Rough figures, taken from calculations and perturbed at random

4H-SiC, defect pair of a substitutional Cl impurity at the C site and a substitutional P impurity at the Si site / approximate DFT-HSE06 (remark: Cl_C–P_Si(+4) may not be converged) / association energy (positive = bound) for Cl_C••• + P_Si• -> (Cl_C-P_Si)•••• -1.69 eV
LaAlO3 (R-3c), C migration by the interstitial mechanism, rhombohedral, charge +4 / approximate DFT-r2SCAN / migration barrier in the (0 0 1) plane 2.08 eV